ML estimates for materials that may not exist:

crystal & symmetry & functional & remark & result \\
\hline
stack of two PtTeCl monolayers & - & ML-r2SCAN+rVV10 & this method failed a lab check & separation work 0.337 J/m² \\
film of a-GeO0.8N0.8 on Si3Ge & - & ML-r2SCAN with hybrid band edges & a learned potential made the glass; this method failed a lab check & band offset CBM(Ge1O0.8N0.8) − CBM(Si3Ge) 0.45 eV \\
K5Am2S4BrCl8 & Immm & ML-hybrid DFT (HSE06) & - & estimated energy band gap 1.50 eV \\
Ni(001) on SrO-ended SrTiO3(001) (cubic perovskite structure) & - & ML-r2SCAN+rVV10 & this method failed a lab check & work of interfacial separation per unit area 1.19 J/m² \\
SrEuAsBr & R3m & ML-r2SCAN+rVV10 & - & bulk modulus B 35.5 GPa \\
Ag2MnCr2O6 & C2/m & ML-DFT (r2SCAN) & - & CBM effective mass 2.35 mₑ \\
AuGa2/ZnO(0001) Schottky junction & - & ML-r2SCAN with HSE06 band edges & this method failed a lab check & Schottky barrier height for electrons -0.24 eV \\
RbBa2Cl5 & Immm & ML-r2SCAN+rVV10 & - & CBM effective mass 0.77 mₑ \\